A fitted model's guesses (not calculations):

ML-r2SCAN+rVV10 predicts that amorphous As15Te80Se5 (at.%) (remark: a learned potential made the glass) has an elastic modulus (E) of 18.6 GPa. ML-r2SCAN+rVV10 with HSE06 band edges gives the Bi vacancy (VBi) in Bi3AsTe6 (Pm) (remark: further charges may be stable) a transition level ε(+/0) measured from the VBM of 0.18 eV. ML-r²SCAN gives the Bi–Si antisite pair in NaCa2Si6Bi8 (Pnma) (charge: 0) an E_f (close antisite pair) of 0.69 eV. ML-r2SCAN and HSE06 gives OsAc2NaO6 (P42/mnm) a high-frequency dielectric constant of 4.41. ML-r²SCAN predicts that W7O2N5 (P-1) has a modulus of rigidity (G) of 192 GPa. an ML model of a dielectric-dependent hybrid+SOC predicts that the SrZrO3/LaAlO3 interface on NdGaO3(001) (remark: this method failed a lab check) has a VBO (SrZrO3 − LaAlO3) of -0.39 eV. ML-r2SCAN+rVV10 with HSE06 band edges gives Fm-3m LaMg3(100) on P21/c Ba2TiO4(10-1) (remark: this method failed a lab check) a Schottky barrier height for electrons of 1.05 eV. ML-r2SCAN+rVV10 predicts that amorphous Ga oxynitride with 38% N (remark: a learned potential made the glass) has a formation energy per atom of -1.40 eV/atom. an ML model of the study of adsorption in HSE06 (starting from r2SCAN's structures) predicts that the (310) surface of CdAg4 (I4/m) has an E_ads of CO (HSE06) of -0.23 eV. ML-r2SCAN+rVV10 on a learned potential's paths gives diffusion of interstitial S in BiSbS3 (P2/m) (path: the easiest) a migration energy barrier of 0.56 eV. ML-r²SCAN predicts that the (112) surface of CrFe3Ni2O8 (Cmm2) has a surface energy per unit area of 1.51 J/m2. ML-r2SCAN+rVV10 with HSE06 band edges gives orthorhombic CrB(111)/hexagonal AlN(10-10), coincidence cell 2 (remark: this method failed a lab check) a Schottky barrier height for electrons of 2.71 eV. ML-r2SCAN+rVV10 gives BL NbCuSe5 (remark: this method failed a lab check) a work of adhesion (Wad) of 0.345 J/m2. ML-r2SCAN+rVV10 with HSE06 band edges gives monolayer InSe on Ta2Se (remark: this method failed a lab check) a Schottky barrier height for electrons of 0.06 eV. ML-r²SCAN predicts that an amorphous SiO2/HfO2 stack with an oxide layer whose cations are 50% boron and 50% gadolinium (remark: a learned potential made the glass; this method failed a lab check; the HfO2 is largely crystalline) has a Vt shift of -0.315 V. ML-r²SCAN predicts that W4PdInZn2Ca2 (P3) has a B0 of 102 GPa. ML-r²SCAN predicts that YPt3/GaAs(001) has an interface energy E_int of 0.24 J/m2. ML-r2SCAN+U gives the (10-1) surface of La2P3O10 (P-1) a surface energy per unit area of 0.50 J/m2. ML-r²SCAN gives the (111) surface of TaIrP (Pnma) a workfunction of 4.52 eV. ML-r2SCAN on a learned potential's paths gives S migration by the vacancy mechanism in Sc6BiS4 (Cmcm) (path: the easiest) a migration energy barrier of 2.34 eV. ML-r2SCAN+rVV10 predicts that cubic RuSi(100)/tetragonal LiOH(001) (remark: this method failed a lab check) has an ideal work of separation (W_sep) of 0.63 J/m2. ML-PBEsol predicts that CsCeTe2 (R-3m) has a predicted bandgap energy of 0.31 eV. ML-r2SCAN+U gives Ti15SiO32 (P-3m1) (remark: without LO-TO splitting) an ω_max(Γ) of 891 cm⁻¹. ML-r2SCAN+rVV10 with HSE06 band edges predicts that C2/c SrSiO3(10-1) on Fd-3m Ge(110) has a VBO (SrSiO3 − Ge) of -4.58 eV.